sodium orthogermanate (Na₄GeO₄) (Cc)
functional: ML-HSEsol, of the electrons alone, at long wavelengths
optical index n: 1.570

AlBaVF₆ (P2₁)
functional: ML-HSE06
optical index n: 1.508

Ga₄Al₂O₉ (P3̄c1)
functional: ML-r2SCAN
optical index n: 1.93

BaSr2(CO3)2F2 (Cmcm)
functional: ML-HSE06
optical index n: 1.577

Ag₂ZnGeTe₄ (I4̄2m)
functional: ML-r²SCAN and r²SCAN+rVV10
optical index n: 3.57

SrGa3Al9O19 (P63/mmc)
functional: ML-r²SCAN, of the electrons alone, at long wavelengths
optical index n: 1.80

USi₂S₆ (C2/m)
functional: ML-HSE06
optical index n: 2.30

Ba₈Mg₄Zr₃Sb₁₂ (P2/m)
functional: ML-r²SCAN and r²SCAN+rVV10
optical index n: 3.41

BiCdSe2Br (C2/m)
functional: ML-HSE06
optical index n: 2.91

KFe(BO₃)F (P6̄c2)
functional: ML-r²SCAN+U and HSE06
optical index n: 1.68

InSiSbO6 (P42nm)
functional: ML-r²SCAN+U and HSE06
optical index n: 1.95

Al₃Bi₃MoW₂O₁₈ (Amm2)
functional: ML-HSE06
optical index n: 2.18

LiGe₃N₄ (Aea2)
functional: ML-HSE06, of the electrons alone, at long wavelengths
optical index n: 2.17

InFeO3 (Pnma)
functional: ML-HSE06, on the structure from r²SCAN+U, of the electrons alone, at long wavelengths
optical index n: 2.29

Al₅VSnO₁₂ (P1)
functional: ML-r2SCAN
optical index n: 1.94

YMg₂ScO₆ (R3)
functional: ML-HSE06
optical index n: 1.90

Y3Zr2P25 (R3)
functional: ML-r2SCAN
optical index n: 3.44

Sr4ZrTiGe2O12 (P3221)
functional: ML-HSE06
optical index n: 2.01

LaAlN2 (P3121)
functional: ML-r²SCAN, of the electrons alone, at long wavelengths
optical index n: 2.47

NiZn2Ta2O8 (P-3)
functional: ML-r2SCAN
optical index n: 2.11

Rb₃SbS₃ (P2₁3)
functional: ML-r²SCAN and r²SCAN+rVV10
optical index n: 1.89

Ag₂CuAsS₄ (Pmn2₁)
functional: ML-r²SCAN, of the electrons alone, at long wavelengths
optical index n: 3.10

LaGaN₂ (P3₁21)
functional: ML-r²SCAN, of the electrons alone, at long wavelengths
optical index n: 2.61

Lu₄Be₃O₉ (Pnn2)
functional: ML-r2SCAN
optical index n: 1.90

Si₃PoO₈ (P2₁/c)
functional: ML-r²SCAN, of the electrons alone, at long wavelengths
optical index n: 1.73

MgCd₃Ge₄P₈ (Cc)
functional: ML-HSEsol, of the electrons alone, at long wavelengths
optical index n: 3.06

Li₂PtCl₆ (Fm3̄m)
functional: ML-r²SCAN and r²SCAN+rVV10
optical index n: 1.90

P₂Te₂S (R3̄m)
functional: ML-HSE06+D3, of the electrons alone, at long wavelengths
optical index n: 5.12

C₅H₄O₂S₃ (P2₁/c)
functional: ML-r2SCAN
optical index n: 1.88

Na₄BaFe₃(PO₄)₄ (P1̄)
functional: ML-HSE06, on the structure from r²SCAN+U, of the electrons alone, at long wavelengths
optical index n: 1.655

Cs4AgI3 (Im-3m)
functional: ML-r²SCAN and r²SCAN+rVV10
optical index n: 1.83

FeNb₂S₆ (Cm)
functional: ML-HSE06
optical index n: 3.40